Machine-learning estimates, not calculations

Within surrogate hybrid DFT (HSE06), N on O's site next to interstitial Fe in HfO2 (space group Pca21) is found to have a binding energy E_b ((N_O-Feᵢ)[3-] formed from N_O[-] + Feᵢ[2-], energy released on pairing) of 0.01 eV.
Within surrogate hybrid DFT (HSE06), the Nᵢ–Sc_Si pair in 4H-silicon carbide (remark: shallow levels aren't counted) is found to have an ε(-/2-) − E_v of 2.47 eV.
Within ML-hybrid DFT (HSE06), the Naᵢ–Mg_Al pair in corundum (alumina) (remark: shallow levels aren't counted) is found to have an ε(2+/+) − E_v of 0.01 eV.
Within estimated hybrid DFT (HSE06), the W_Zr–Si_Zr pair in m-zirconia (remark: shallow levels aren't counted) is found to have an ε(-/2-) − E_v of 4.81 eV.